Sc4Pd3Sn (R-3m) / ML-r2SCAN meta-GGA / localised surface plasmon Q factor (−ε$_1$/ε$_2$) for 633 nm light 0.2